# Properties predicted by machine learning for real and hypothetical materials

ML-r2SCAN+rVV10 predicts that amorphous Ta80Zn20 oxide (remark: a learned potential made the glass) has a mean bond length of 1.966 Å.

ML-r2SCAN+rVV10 predicts that amorphous Sr51Bi34Na15 oxide (remark: a learned potential made the glass) has a mean bond length of 2.431 Å.

ML-r2SCAN+rVV10 predicts that amorphous As$_{5}$Sb$_{30}$Se$_{52}$Te$_{13}$ (remark: a learned potential made the glass) has a mean bond length of 2.654 Å.

ML-r2SCAN gives amorphous Fe$_{56}$Mn$_{16}$Ta$_{22}$W$_{6}$ (remark: a learned potential made the glass) a mean bond length of 2.703 Å.

ML-r2SCAN+rVV10 gives amorphous Sc$_{2}$O$_{3}$-BaO (44.9 mol% Sc$_{2}$O$_{3}$, balance BaO) (remark: a learned potential made the glass) a mean bond length of 2.382 Å.

ML-r2SCAN+rVV10 predicts that amorphous Si65Al35 oxynitride with 50% N (remark: a learned potential made the glass) has a mean bond length of 1.750 Å.

ML-r2SCAN+rVV10 gives amorphous SiO$_{2}$-TeO$_{2}$-CaO (27 mol% TeO$_{2}$ and 16 mol% CaO, balance SiO$_{2}$) (remark: a learned potential made the glass) a mean bond length of 1.876 Å.

ML-r2SCAN gives amorphous Ni54Zr39Mo7 (remark: a learned potential made the glass) a mean bond length of 2.802 Å.

ML-r2SCAN+rVV10 predicts that amorphous H$_{38}$Mg$_{58}$O$_{4}$ (density 2.690 g/cm³) (remark: a learned potential made the glass) has a mean bond length of 2.269 Å.

ML-r2SCAN+rVV10 predicts that amorphous Al66Ta34 oxide (remark: a learned potential made the glass) has a mean bond length of 1.873 Å.

ML-r2SCAN+rVV10 predicts that amorphous TiO$_{2}$-ZnO-Al$_{2}$O$_{3}$ (21.6 mol% ZnO and 8.1 mol% Al$_{2}$O$_{3}$, balance TiO$_{2}$) (remark: a learned potential made the glass) has a mean bond length of 1.935 Å.

ML-r2SCAN+rVV10 predicts that amorphous Si87Al11Li2 oxide (remark: a learned potential made the glass) has a mean bond length of 1.636 Å.

ML-r2SCAN+rVV10 gives amorphous Si$_{0.73}$Ge$_{0.16}$Ti$_{0.06}$Zr$_{0.05}$O$_{2}$ (remark: a learned potential made the glass) a mean bond length of 1.670 Å.

ML-r2SCAN+rVV10 gives amorphous Mo40Zr46Ni14 at 2.711 g/cm³ (remark: a learned potential made the glass) a mean bond length of 2.599 Å.

ML-r2SCAN predicts that amorphous Mo$_{61}$Ti$_{24}$Zr$_{15}$ (remark: a learned potential made the glass) has a mean bond length of 2.946 Å.

ML-r2SCAN+rVV10 predicts that amorphous SnO$_{2}$-ZnO-Al$_{2}$O$_{3}$ (31.3 mol% ZnO and 11.7 mol% Al$_{2}$O$_{3}$, balance SnO$_{2}$) (remark: a learned potential made the glass) has a mean bond length of 2.003 Å.

ML-r2SCAN+rVV10 gives amorphous P$_{2}$O$_{5}$-HfO$_{2}$-La$_{2}$O$_{3}$-SiO$_{2}$ (25.2 mol% P$_{2}$O$_{5}$, 18.7 mol% La$_{2}$O$_{3}$ and 10.1 mol% SiO$_{2}$, balance HfO$_{2}$) (remark: a learned potential made the glass) a mean bond length of 2.086 Å.

ML-r2SCAN+rVV10 gives amorphous Hf69Mg23Si8 oxynitride with 38% N (remark: a learned potential made the glass) a mean bond length of 2.085 Å.

ML-r2SCAN+rVV10 gives amorphous Ga$_{26}$S$_{23}$Se$_{22}$Si$_{29}$ (remark: a learned potential made the glass) a mean bond length of 2.357 Å.

ML-r2SCAN+rVV10 gives amorphous Hf$_{0.75}$Sr$_{0.15}$Zr$_{0.05}$Si$_{0.05}$O$_{x}$N$_{y}$ (N/(N+O) = 0.33) (remark: a learned potential made the glass) a mean bond length of 2.197 Å.

ML-r2SCAN+rVV10 gives amorphous In19Zr16Sb65 (remark: a learned potential made the glass) a mean bond length of 2.909 Å.

ML-r2SCAN+rVV10 predicts that amorphous Al$_{0.51}$P$_{0.27}$Y$_{0.22}$O$_{x}$N$_{y}$ (N/(N+O) = 0.16) (remark: a learned potential made the glass) has a mean bond length of 1.921 Å.

ML-r2SCAN+rVV10 gives amorphous Hf58Y34Fe8 oxide (remark: a learned potential made the glass) a mean bond length of 2.182 Å.

ML-r2SCAN+rVV10 gives amorphous HfO$_{2}$-Al$_{2}$O$_{3}$-PbO-Ta$_{2}$O$_{5}$ (29.8 mol% PbO, 16.1 mol% Al$_{2}$O$_{3}$ and 3 mol% Ta$_{2}$O$_{5}$, balance HfO$_{2}$) (remark: a learned potential made the glass) a mean bond length of 2.125 Å.

ML-r2SCAN+rVV10 predicts that amorphous SiO$_{2}$-ZrO$_{2}$-Nb$_{2}$O$_{5}$ (32.7 mol% ZrO$_{2}$ and 2 mol% Nb$_{2}$O$_{5}$, balance SiO$_{2}$) (remark: a learned potential made the glass) has a mean bond length of 1.815 Å.

ML-r2SCAN+rVV10 gives amorphous SiO$_{2}$-B$_{2}$O$_{3}$-Al$_{2}$O$_{3}$ (26.5 mol% B$_{2}$O$_{3}$ and 2.6 mol% Al$_{2}$O$_{3}$, balance SiO$_{2}$) (remark: a learned potential made the glass) a mean bond length of 1.532 Å.

ML-r2SCAN+rVV10 gives amorphous La84Ni16 oxide (remark: a learned potential made the glass) a mean bond length of 2.424 Å.

ML-r2SCAN+rVV10 gives amorphous Ag$_{9}$Si$_{15}$Te$_{76}$ (remark: a learned potential made the glass) a mean bond length of 2.738 Å.

ML-r2SCAN+rVV10 gives amorphous Y$_{2}$O$_{3}$-Al$_{2}$O$_{3}$-HfO$_{2}$ (33.6 mol% Al$_{2}$O$_{3}$ and 27.6 mol% HfO$_{2}$, balance Y$_{2}$O$_{3}$) (remark: a learned potential made the glass) a mean bond length of 2.116 Å.

ML-r2SCAN+rVV10 gives amorphous Al$_{2}$O$_{3}$-BaO (35.1 mol% Al$_{2}$O$_{3}$, balance BaO) (remark: a learned potential made the glass) a mean bond length of 2.372 Å.

ML-r2SCAN+rVV10 gives amorphous Al71Si16P13 oxynitride with 22% N (remark: a learned potential made the glass) a mean bond length of 1.776 Å.

ML-r2SCAN+rVV10 predicts that amorphous B$_{2}$O$_{3}$-Al$_{2}$O$_{3}$-Ta$_{2}$O$_{5}$ (20 mol% Al$_{2}$O$_{3}$ and 13 mol% Ta$_{2}$O$_{5}$, balance B$_{2}$O$_{3}$) (remark: a learned potential made the glass) has a mean bond length of 1.580 Å.